Ti36NiIr2Rh9 in P1 | ML-DFT-r2SCAN | real permittivity ε′ at 633 nm: -1.4